Machine-learning estimates, not calculations

Crystal	Theory	Remark	Work of separation [J/m²]
ThIr5(0001)/PtCoO2(01-12) stack	surrogate r2SCAN+rVV10	-	3.23
BiF3(010)/ScN(100) stack	surrogate r2SCAN+rVV10	-	0.79
CoSn2(110)/Ta2N(0001) stack	surrogate r2SCAN+rVV10	-	3.91
MgBe2N2(0001)/AlAs(111)A stack	surrogate r2SCAN+rVV10	-	0.85
Ag(110)/Pt2Si3(10-10) stack	surrogate r2SCAN+rVV10	-	1.93
AlTi4N3(0001)/CoSi2(110) stack	surrogate r2SCAN+rVV10	-	4.94
La(111) on TiO2(101) (anatase structure)	surrogate r2SCAN+rVV10	this method failed a lab check: a work of adhesion's change between two substrates	2
ZnV2O6(10-1)/TaBO4(110) stack	surrogate r2SCAN+rVV10	-	0.7
Si2N2O(110)/CdCN2(01-12) stack	surrogate r2SCAN+rVV10	-	1.62
P63/mcm Hf5Ge3(10-10) on P-421c Pd4S(100)	surrogate r2SCAN+rVV10	-	4.74
Sc3InN(110)/BaAg2(112) stack	surrogate r2SCAN+rVV10	-	1.6
Pm-3m FeRh(110) on P-3m1 Er2O2Se(0001)	surrogate r2SCAN+rVV10	this method failed a lab check: work of separation	1.78
TiO(20-1)/YSe(100) stack	surrogate r2SCAN+rVV10	-	0.88
RuAl(100)/Mo3Ge(100) stack	surrogate r2SCAN+rVV10	-	5.85
Nb3Au(111)/KLaO2(0001) stack	surrogate r2SCAN+rVV10	this method failed a lab check: work of separation	0.5
film of Au(111) on tetragonal zirconia-structured ZrO2(101)	surrogate r2SCAN+rVV10	this method failed a lab check: a work of adhesion's change between two substrates	0.65
ZrH2(101)/hexagonal NbN(10-10) stack	surrogate r2SCAN+rVV10	-	2.88
film of La(111) on Pb-terminated PbTiO3(100)	surrogate r2SCAN+rVV10	this method failed a lab check: a work of adhesion's change between two substrates	1.42
Hf(10-11)/NbC(100) stack	surrogate r2SCAN+rVV10	-	3.76
Zn(0001)/InGaP2(100) [zincblende (110)] stack	surrogate r2SCAN+rVV10	this method failed a lab check: work of separation	0.83
MoC(11-20)/As(0001) stack	surrogate r2SCAN+rVV10	-	1.65
P63/mmc Ti2AlC(0001) on Pm-3m Ti3InN(110)	surrogate r2SCAN+rVV10	-	3.71
P6222 NbSi2(0001) on Pm-3m TbZn(100)	surrogate r2SCAN+rVV10	-	3.27
CaSO4(100)/SrIn2P2(0001) stack	surrogate r2SCAN+rVV10	-	0.51
MnPd(001)/PtSi(011) stack	surrogate r2SCAN+rVV10	-	3.19
K3P(0001)/cubic ZrO2(111) stack	surrogate r2SCAN+rVV10	-	0.45
Cu2CdGeTe4(110)/Ca2Nb2O7(110) stack	surrogate r2SCAN+rVV10	-	0.38
WS2(0001)/BaSb2O6(11-20) stack	surrogate r2SCAN+rVV10	-	0.31
Pm-3m MgAg(110) on P63/mmc PtSn(10-10)	surrogate r2SCAN+rVV10	-	1.75
F-43m CdTe(110) on Cmc21 Ag2GeS3(100)	surrogate r2SCAN+rVV10	-	0.26
Im-3m Li(100) on Pm-3m Ti3AlN(111)	surrogate r2SCAN+rVV10	-	1.94
CoSi(110)/Pm(0001) stack	surrogate r2SCAN+rVV10	-	3.21